A fitted model's guesses for known or invented materials:

crystal & symmetry & case & method & remark & result \\
\hline
Al7V4SiRh6 & R-3m & - & ML-r²SCAN & - & Drude plasma energy ħΩ_p 2.17 eV \\
film of hexagonal CuS(0001) on orthorhombic BaSiO₃(001) & - & - & ML-r2SCAN+rVV10 with HSE06 band edges & this method failed a lab check & Schottky barrier to the conduction band 2.53 eV \\
amorphous P57Ni43 oxide & - & - & ML-r²SCAN & a learned potential made the glass & static dielectric constant 6.52 \\
Cd₃SeS₂ & Cmc2₁, No. 36 & temperature: 300 & ML-r²SCAN & - & isotopically pure average lattice thermal conductivity at 300 K (r2SCAN, BTE) 6.3 W/m·K \\
amorphous Ta58Bi31Ti11 oxide & - & - & ML-r2SCAN with HSE06's shift & a learned potential made the glass; this method failed a lab check & predicted Eg (Tauc) 4.13 eV \\
glassy Mo-B-Si (21 at.% B and 11 at.% Si, balance Mo) & - & - & ML-r²SCAN & a learned potential made the glass; the modulus is about 15% above a fully relaxed glass's & modulus of elasticity 225 GPa \\
half-Heusler TaRuSb(110)/rhombohedral InGaZnO₄(112̄0) heterointerface & - & - & ML-r2SCAN+rVV10 with HSE06 band edges & - & valence band offset ΔEv (positive if lower in InGaZnO₄) 2.53 eV \\
SiGaON glass (31.6 at.% Si, 3.9 at.% Ga, 55.5 at.% O and 9 at.% N) & - & - & ML-r²SCAN & a learned potential made the glass & predicted bandgap energy with band tails included 3.86 eV \\
Ba2Ga16SiSe23 & C2/c & - & ML-HSE06 & - & optical permittivity ε_opt 6.49 \\
Se-As-Si glass (27 at.% As and 11 at.% Si, balance Se) & - & - & ML-r²SCAN & a learned potential made the glass & static dielectric constant 8.6 \\
junction between β-Al₀.₂₅In₀.₂₅Ga₁.₅O₃ and β-AlGaO₃, pseudomorphic on β-Al₀.₅Ga₁.₅O₃(001) & - & - & an ML model of a dielectric-dependent hybrid + SOC & this method failed a lab check & valence band offset ΔEv (positive if lower in β-AlGaO₃) 0.16 eV \\
monolayer GaSe on Nb2CS2 & - & - & ML-r2SCAN+rVV10 & - & unrelaxed work of separation W_sep 0.28 J/m² \\
Th₃W₃Hf₄Pt₇Au₃Pb₇Sn₃ & R3m, No. 160 & - & ML-r2SCAN+rVV10 & - & bulk modulus K 133 GPa \\
Zr₃Ru on an a-Al₂O₃ substrate & - & - & ML-r²SCAN & a learned potential made the glass & unrelaxed work of separation 3.35 J/m² \\
La₃MgPt & C2/m, No. 12 & - & ML-r²SCAN & - & Drude plasma energy ħΩ_p 2.23 eV \\
ScSn₂/InAlAs₂(110) & - & - & ML-r2SCAN with HSE06 band edges & this method failed a lab check & Schottky barrier to the conduction band 0.33 eV \\